* C13H9N5O5Ti in C2/c, monoclinic: ML-r2SCAN+rVV10 predicted derivative of the smallest direct gap with respect to ln V 0.57 eV
* CrPt2F6 in C2/c, monoclinic: ML-r2SCAN+U+rVV10 predicted derivative of the smallest direct gap with respect to ln V 0.39 eV
* Sr2NiRhO6 in I4/m, tetragonal: ML-r2SCAN+U predicted derivative of the smallest direct gap with respect to ln V 0.08 eV
* Cs4VSe4 in P42/nmc: ML-r2SCAN predicted derivative of the smallest direct gap with respect to ln V 0.08 eV
* Fe2As2Se3O13 in Cmce: ML-r2SCAN+U predicted derivative of the smallest direct gap with respect to ln V -0.48 eV
* C6H16Br2GeP2 in C2/c, monoclinic: ML-r2SCAN+rVV10 predicted derivative of the smallest direct gap with respect to ln V -0.09 eV
* MgGe(BO3)2 in R-3: ML-r2SCAN predicted derivative of the smallest direct gap with respect to ln V -7.30 eV
* CaVO2 in R-3m, rhombohedral: ML-r2SCAN+U predicted derivative of the smallest direct gap with respect to ln V 1.88 eV
* Sr2BN2F in Pnma, orthorhombic: ML-r2SCAN predicted derivative of the smallest direct gap with respect to ln V -3.83 eV
* MgAg2B10F24 in C2/c, monoclinic: ML-r2SCAN+U+rVV10 predicted derivative of the smallest direct gap with respect to ln V -0.35 eV
* Cs3BiO4 in P-1, triclinic: ML-r2SCAN predicted derivative of the smallest direct gap with respect to ln V -1.27 eV
* Sr2Li2At7 in C2/m, monoclinic: ML-r2SCAN predicted derivative of the smallest direct gap with respect to ln V 0.37 eV
* C2Li8Fe3O10S2 in P2_1/c, monoclinic: ML-r2SCAN+rVV10 predicted derivative of the smallest direct gap with respect to ln V 0.94 eV
* K2GeCr2O8 in R-3m: ML-r2SCAN predicted derivative of the smallest direct gap with respect to ln V 0.14 eV
* NaNiPO4 in Pnma, orthorhombic: ML-r2SCAN+U predicted derivative of the smallest direct gap with respect to ln V -1.92 eV
* LaInVF6 in Pbcn, orthorhombic: ML-r2SCAN+U predicted derivative of the smallest direct gap with respect to ln V 0.36 eV
* Sr2MgGa5MoAsN10 in Pmmn: ML-r2SCAN predicted derivative of the smallest direct gap with respect to ln V -1.04 eV
* Hg5OS4 in I-4m2, tetragonal: ML-r2SCAN predicted derivative of the smallest direct gap with respect to ln V -0.96 eV
* Sr3TeSe2 in P-3m1, trigonal: ML-r2SCAN+rVV10 predicted derivative of the smallest direct gap with respect to ln V 1.89 eV
* SrLaO2F in P21/m: ML-r2SCAN predicted derivative of the smallest direct gap with respect to ln V -1.30 eV
* Mg2InRhF10 in P-1, triclinic: ML-r2SCAN+U predicted derivative of the smallest direct gap with respect to ln V -1.48 eV
* SiH7ClCuN2Se6 in Pnma: ML-r2SCAN+rVV10 predicted derivative of the smallest direct gap with respect to ln V 0.45 eV
* N8H5LiO4 in P2_1/c, monoclinic: ML-r2SCAN+rVV10 predicted derivative of the smallest direct gap with respect to ln V 1.16 eV
* Ca2Ga2Ti2O9 in Pbcn, orthorhombic: ML-r2SCAN predicted derivative of the smallest direct gap with respect to ln V -1.79 eV